Machine-learning estimates, not calculations

monoclinic hafnium dioxide, Sr–Te complex (Sr_Hf–Te_O) by ML-predicted hybrid DFT (HSE06) (remark: shallow levels aren't counted) -> charge-state transition level (4+/2+) referenced to the VBM 1.52 eV